Machine-learning estimates, not calculations

Within ML-estimated HSE, the O<sub>As</sub>–P<sub>Ga</sub> center in gallium arsenide is found to have an E<sub>b</sub> (positive if bound) for neutral pair from neutral constituents of 1.55 eV.
The I<sub>O</sub>–Zn<sub>Sc</sub> center in cubic scandium oxide was studied in ML-estimated HSE, where its E<sub>b</sub> (positive if bound) for I<sub>O</sub><sup>3+</sup> + Zn<sub>Sc</sub><sup>+</sup> ⇌ (I<sub>O</sub>–Zn<sub>Sc</sub>)<sup>4+</sup> equals 1.38 eV.
The O<sub>N</sub>–Li<sub>i</sub> center in gallium nitride was studied in estimated HSE, where its E<sub>b</sub> (positive if bound) for O<sub>N</sub><sup>+</sup> + Li<sub>i</sub><sup>+</sup> ⇌ (O<sub>N</sub>–Li<sub>i</sub>)<sup>2+</sup> equals -0.55 eV.
C on O's site next to interstitial K in monoclinic HfO2 (P21/c) was studied in ML-estimated HSE, where its E<sub>b</sub> (positive if bound) for C<sub>O</sub><sup>+</sup> + K<sub>i</sub><sup>+</sup> ⇌ (C<sub>O</sub>–K<sub>i</sub>)<sup>2+</sup> equals 0.11 eV.